ML estimates (not simulated directly)

formula & functional & remark & result \\
\hline
ZnO/InN on GaN(0001) & ML-HSE06 with spin–orbit coupling & this method failed a lab check & barrier height for electrons going from ZnO to InN -1.03 eV \\
In$_{0.5}$Ga$_{0.5}$As$_{0.1875}$P$_{0.8125}$/In$_x$Ga$_{1-x}$As (x = 0.1875) heterostructure on a (001) GaAs$_{0.8125}$P$_{0.1875}$ substrate & ML-HSE06 with spin–orbit coupling & this method failed a lab check & barrier height for electrons going from In$_{0.5}$Ga$_{0.5}$As$_{0.1875}$P$_{0.8125}$ to In$_{0.1875}$Ga$_{0.8125}$As -0.26 eV \\
GaN/Mg0.125Zn0.875O on ZnO(10−10) & ML-HSE06 with spin–orbit coupling & this method failed a lab check & barrier height for electrons going from GaN to Mg$_{0.125}$Zn$_{0.875}$O -0.14 eV \\
In0.3125Ga0.6875As0.25Sb0.75/In0.125Al0.125Ga0.75Sb on In0.25Al0.75Sb(001) & ML-HSE06 with spin–orbit coupling & this method failed a lab check & barrier height for electrons going from In$_{0.3125}$Ga$_{0.6875}$As$_{0.25}$Sb$_{0.75}$ to In$_{0.125}$Al$_{0.125}$Ga$_{0.75}$Sb 0.39 eV \\
In$_x$Ga$_{1-x}$As (x = 0.125)/Al$_{0.9375}$Ga$_{0.0625}$As$_{0.5}$Sb$_{0.5}$ heterostructure on a (001) In$_{0.5625}$Al$_{0.4375}$P substrate & ML-HSE06 with spin–orbit coupling & this method failed a lab check & barrier height for electrons going from In$_{0.125}$Ga$_{0.875}$As to Al$_{0.9375}$Ga$_{0.0625}$As$_{0.5}$Sb$_{0.5}$ 0.36 eV \\
InAs/Zn0.5Cd0.5Se0.6875Te0.3125 on In0.625Al0.375As(001) & ML-HSE06 with spin–orbit coupling & this method failed a lab check & barrier height for electrons going from InAs to Zn$_{0.5}$Cd$_{0.5}$Se$_{0.6875}$Te$_{0.3125}$ 0.59 eV \\
AlAs$_{1-x}$P$_x$ (x = 0.6875)/In$_x$Ga$_{1-x}$P (x = 0.5) heterostructure on a (001) GaAs substrate & ML-HSE06 with spin–orbit coupling & this method failed a lab check & barrier height for electrons going from AlAs$_{0.3125}$P$_{0.6875}$ to In$_{0.5}$Ga$_{0.5}$P 0.36 eV \\
In$_{0.0625}$Al$_{0.6875}$Ga$_{0.25}$N/Al$_x$Ga$_{1-x}$N (x = 0.5) heterostructure on a (0001) ZnO substrate & ML-HSE06 with spin–orbit coupling & this method failed a lab check & barrier height for electrons going from In$_{0.0625}$Al$_{0.6875}$Ga$_{0.25}$N to Al$_{0.5}$Ga$_{0.5}$N -0.05 eV \\
Zn$_x$Cd$_{1-x}$Se (x = 0.3125)/AlAs$_{1-x}$Sb$_x$ (x = 0.5) heterostructure on a (001) GaSb substrate & ML-HSE06 with spin–orbit coupling & this method failed a lab check & barrier height for electrons going from Zn$_{0.3125}$Cd$_{0.6875}$Se to AlAs$_{0.5}$Sb$_{0.5}$ 0.81 eV \\
Si$_{1-x}$Ge$_x$ (x = 0.4375)/Si$_{0.0625}$Ge$_{0.90625}$Sn$_{0.03125}$ heterostructure on a (110) GaAs substrate & ML-HSE06 with spin–orbit coupling & this method failed a lab check & barrier height for electrons going from Si$_{0.5625}$Ge$_{0.4375}$ to Si$_{0.0625}$Ge$_{0.90625}$Sn$_{0.03125}$ 0.15 eV \\
In0.0625Al0.9375P/AlAs0.8125P0.1875 on In0.0625Al0.9375P(001) & ML-HSE06 with spin–orbit coupling & this method failed a lab check & barrier height for electrons going from In$_{0.0625}$Al$_{0.9375}$P to AlAs$_{0.8125}$P$_{0.1875}$ 0.07 eV \\
GaP$_{1-x}$Sb$_x$ (x = 0.625)/Al$_{0.75}$Ga$_{0.25}$As$_{0.75}$Sb$_{0.25}$ heterostructure on a (001) GaAs substrate & ML-HSE06 with spin–orbit coupling & this method failed a lab check & barrier height for electrons going from GaP$_{0.375}$Sb$_{0.625}$ to Al$_{0.75}$Ga$_{0.25}$As$_{0.75}$Sb$_{0.25}$ -0.13 eV \\
Si$_{0.78125}$Ge$_{0.1875}$Sn$_{0.03125}$/AlAs$_{1-x}$P$_x$ (x = 0.1875) heterostructure on a (001) GaAs$_{0.875}$Sb$_{0.125}$ substrate & ML-HSE06 with spin–orbit coupling & this method failed a lab check & barrier height for electrons going from Si$_{0.78125}$Ge$_{0.1875}$Sn$_{0.03125}$ to AlAs$_{0.8125}$P$_{0.1875}$ 0.38 eV \\
In0.625Al0.375As/In0.5Al0.5As0.6875P0.3125 on GaAs(110) & ML-HSE06 with spin–orbit coupling & this method failed a lab check & barrier height for electrons going from In$_{0.625}$Al$_{0.375}$As to In$_{0.5}$Al$_{0.5}$As$_{0.6875}$P$_{0.3125}$ 0.23 eV \\
Ge/Al$_{0.3125}$Ga$_{0.6875}$As$_{0.8125}$P$_{0.1875}$ heterostructure on a (001) Si$_{0.125}$Ge$_{0.875}$ substrate & ML-HSE06 with spin–orbit coupling & this method failed a lab check & barrier height for electrons going from Ge to Al$_{0.3125}$Ga$_{0.6875}$As$_{0.8125}$P$_{0.1875}$ 0.20 eV \\
In$_{0.3125}$Al$_{0.125}$Ga$_{0.5625}$P$_{0.4375}$Sb$_{0.5625}$/Si$_{1-x}$Ge$_x$ (x = 0.84375) heterostructure on a (110) InAs substrate & ML-HSE06 with spin–orbit coupling & this method failed a lab check & barrier height for electrons going from In$_{0.3125}$Al$_{0.125}$Ga$_{0.5625}$P$_{0.4375}$Sb$_{0.5625}$ to Si$_{0.15625}$Ge$_{0.84375}$ -0.68 eV \\
In$_x$Ga$_{1-x}$As (x = 0.6875)/Al$_{0.5625}$Ga$_{0.4375}$As$_{0.375}$Sb$_{0.625}$ heterostructure on a (001) InP substrate & ML-HSE06 with spin–orbit coupling & this method failed a lab check & barrier height for electrons going from In$_{0.6875}$Ga$_{0.3125}$As to Al$_{0.5625}$Ga$_{0.4375}$As$_{0.375}$Sb$_{0.625}$ 1.15 eV \\
In$_{0.125}$Al$_{0.875}$As$_{0.0625}$P$_{0.9375}$/Al$_x$Ga$_{1-x}$As (x = 0.8125) heterostructure on a (001) GaAs substrate & ML-HSE06 with spin–orbit coupling & this method failed a lab check & barrier height for electrons going from In$_{0.125}$Al$_{0.875}$As$_{0.0625}$P$_{0.9375}$ to Al$_{0.8125}$Ga$_{0.1875}$As 0.40 eV \\
GaAs/Hg$_x$Zn$_{1-x}$Se (x = 0.125) heterostructure on a (001) InP substrate & ML-HSE06 with spin–orbit coupling & this method failed a lab check & barrier height for electrons going from GaAs to Hg$_{0.125}$Zn$_{0.875}$Se 0.12 eV \\
GaAs/InAs on GaAs(001) & ML-HSE06 with spin–orbit coupling & this method failed a lab check & barrier height for electrons going from GaAs to InAs -0.59 eV \\
AlAs$_{1-x}$Sb$_x$ (x = 0.75)/AlAs$_{1-x}$Sb$_x$ (x = 0.4375) heterostructure on a (001) GaSb substrate & ML-HSE06 with spin–orbit coupling & this method failed a lab check & barrier height for electrons going from AlAs$_{0.25}$Sb$_{0.75}$ to AlAs$_{0.5625}$Sb$_{0.4375}$ -0.23 eV \\
In$_{0.0625}$Al$_{0.875}$Ga$_{0.0625}$As/Si$_{1-x}$Ge$_x$ (x = 0.0625) heterostructure on a (001) Si$_{0.8125}$Ge$_{0.1875}$ substrate & ML-HSE06 with spin–orbit coupling & this method failed a lab check & barrier height for electrons going from In$_{0.0625}$Al$_{0.875}$Ga$_{0.0625}$As to Si$_{0.9375}$Ge$_{0.0625}$ -0.26 eV \\
In$_{0.75}$Al$_{0.1875}$Ga$_{0.0625}$As$_{0.75}$Sb$_{0.25}$/In$_{0.8125}$Ga$_{0.1875}$As$_{0.75}$Sb$_{0.25}$ heterostructure on a (001) GaSb substrate & ML-HSE06 with spin–orbit coupling & this method failed a lab check & barrier height for electrons going from In$_{0.75}$Al$_{0.1875}$Ga$_{0.0625}$As$_{0.75}$Sb$_{0.25}$ to In$_{0.8125}$Ga$_{0.1875}$As$_{0.75}$Sb$_{0.25}$ -0.22 eV \\
In$_x$Ga$_{1-x}$As (x = 0.9375)/In$_{0.625}$Al$_{0.375}$As$_{0.8125}$Sb$_{0.1875}$ heterostructure on a (001) In$_{0.9375}$Al$_{0.0625}$As substrate & ML-HSE06 with spin–orbit coupling & this method failed a lab check & barrier height for electrons going from In$_{0.9375}$Ga$_{0.0625}$As to In$_{0.625}$Al$_{0.375}$As$_{0.8125}$Sb$_{0.1875}$ 0.50 eV \\
Zn0.4375Cd0.5625Se/In0.75Ga0.25As0.375P0.625 on Zn0.375Cd0.625Se(001) & ML-HSE06 with spin–orbit coupling & this method failed a lab check & barrier height for electrons going from Zn$_{0.4375}$Cd$_{0.5625}$Se to In$_{0.75}$Ga$_{0.25}$As$_{0.375}$P$_{0.625}$ -0.07 eV \\
In$_{0.3125}$Al$_{0.6875}$As$_{0.3125}$Sb$_{0.6875}$/InAs heterostructure on a (001) In$_{0.375}$Al$_{0.625}$As substrate & ML-HSE06 with spin–orbit coupling & this method failed a lab check & barrier height for electrons going from In$_{0.3125}$Al$_{0.6875}$As$_{0.3125}$Sb$_{0.6875}$ to InAs -1.05 eV \\
In$_x$Ga$_{1-x}$As (x = 0.0625)/Al$_{0.5}$Ga$_{0.5}$As$_{0.25}$P$_{0.75}$ heterostructure on a (001) AlAs$_{0.875}$Sb$_{0.125}$ substrate & ML-HSE06 with spin–orbit coupling & this method failed a lab check & barrier height for electrons going from In$_{0.0625}$Ga$_{0.9375}$As to Al$_{0.5}$Ga$_{0.5}$As$_{0.25}$P$_{0.75}$ 0.15 eV \\
In$_{0.4375}$Al$_{0.5}$Ga$_{0.0625}$Sb/In$_{0.25}$Al$_{0.75}$As$_{0.375}$Sb$_{0.625}$ heterostructure on a (001) Al$_{0.6875}$Ga$_{0.3125}$Sb substrate & ML-HSE06 with spin–orbit coupling & this method failed a lab check & barrier height for electrons going from In$_{0.4375}$Al$_{0.5}$Ga$_{0.0625}$Sb to In$_{0.25}$Al$_{0.75}$As$_{0.375}$Sb$_{0.625}$ -0.08 eV \\
GaAs/GaAs0.5P0.5 on GaAs(110) & ML-HSE06 with spin–orbit coupling & this method failed a lab check & barrier height for electrons going from GaAs to GaAs$_{0.5}$P$_{0.5}$ 0.18 eV \\
In0.125Ga0.875As0.1875Sb0.8125/ZnS on InP(110) & ML-HSE06 with spin–orbit coupling & this method failed a lab check & barrier height for electrons going from In$_{0.125}$Ga$_{0.875}$As$_{0.1875}$Sb$_{0.8125}$ to ZnS -0.24 eV \\
ZnSe$_{1-x}$Te$_x$ (x = 0.6875)/GaAs heterostructure on a (001) InP substrate & ML-HSE06 with spin–orbit coupling & this method failed a lab check & barrier height for electrons going from ZnSe$_{0.3125}$Te$_{0.6875}$ to GaAs -0.77 eV \\
In$_x$Ga$_{1-x}$P (x = 0.0625)/In$_x$Ga$_{1-x}$As (x = 0.4375) heterostructure on a (001) In$_{0.5}$Al$_{0.5}$P substrate & ML-HSE06 with spin–orbit coupling & this method failed a lab check & barrier height for electrons going from In$_{0.0625}$Ga$_{0.9375}$P to In$_{0.4375}$Ga$_{0.5625}$As -0.42 eV \\